{"formula": "Cd2STe", "sg": "R3m", "xc": "ML-r²SCAN+rVV10 and r²SCAN", "largest thickness-shear coupling k² [%]": 1.8}
{"formula": "CuInLa4Rh2", "sg": "R-3m", "xc": "ML-DFT (r2SCAN)", "interband ε_2 at 5 eV": 8.17}
{"formula": "F6LiTl3", "sg": "Fm-3m", "xc": "ML-hybrid DFT (HSE06)", "estimated E_g (with SOC) [eV]": 4.17}
{"formula": "GeK2O4Zn", "sg": "Pc", "xc": "ML-DFT (r2SCAN)", "elastic modulus c66 [GPa]": 20.6}
{"formula": "AuMgNi4", "sg": "F-43m", "xc": "ML-DFT (r2SCAN)", "interband ε_2 at 5 eV": 6.15}
{"formula": "BaBi2In2Si", "sg": "Pmc2_1", "xc": "ML-r²SCAN+rVV10", "formation energy with SOC [eV atom⁻¹]": -0.28}
{"formula": "ThS", "sg": "P4/nmm", "xc": "ML-DFT (r2SCAN)", "phonon free energy at 600 K [meV per atom]": -170}
{"formula": "I41md NbAs(101) on Fd-3m Ge(100), fit 2", "xc": "ML-r²SCAN+rVV10", "d_min (film–substrate) [Å]": 2.45}
{"formula": "Ba3Pt4In2", "sg": "C2/m", "xc": "ML-DFT (r2SCAN)", "ħω_p,min [eV]": 1.91}
{"formula": "F24NO7P7S", "sg": "Cmcm", "xc": "ML-r²SCAN+rVV10", "maximum phonon frequency [cm⁻¹]": 1395}
{"formula": "CaS3Sn", "sg": "P1", "xc": "ML-r²SCAN+rVV10", "energy of cohesion [eV atom⁻¹]": 4.19}
{"formula": "K15Ti7Bi14As", "sg": "Ibam", "xc": "ML-r²SCAN shifted to the HSE06 gap+SOC", "n at 589 nm": 2.97}